Predictions of a model fitted to DFT for known or invented materials:

[ML-r²SCAN with spin–orbit coupling] Na3TaTe2Se2 in Fmm2: CB spin splitting = 7.5 meV
[ML-HSE06 hybrid DFT] triclinic AcMg4AgP4 in P1, triclinic: clamped-ion polarisability = 36.7 Å³ per formula unit
[ML-r²SCAN+rVV10] tetragonal Sr2PtBiN in P4/mmm, tetragonal: atomization energy per atom with SOC = 4.10 eV atom⁻¹
[ML-r²SCAN+rVV10 and r²SCAN] Cd3MgSe4 in P-43m: largest electromechanical coupling k_t² = 1.07 %
[ML-r2SCAN meta-GGA] monoclinic ScPt4In in C2/m, monoclinic: interband part of Im ε(ω) at a photon energy of 0.75 eV = 44.0
[ML-r2SCAN meta-GGA] monoclinic In3LaN4 in Cm, monoclinic: amorphous limit of the lattice thermal conductivity = 0.817 W m-1 K-1
[ML-r²SCAN shifted to the HSE06 gap] triclinic SrCuO2(O2) in P-1, triclinic: Δn at 589 nm = 0.81
[ML-r2SCAN meta-GGA] cubic CoYSe in P2_13, cubic, neutral vacant Y site, μ_Y at the Y-rich limit: total magnetic moment change ΔM = 0.99 μ_B